Surrogate-model predictions.

Be2 Ge1 N4 Zr1(110) surface (I-42m) / ML-DFT (r2SCAN) / VBM depth below vacuum 5.32 eV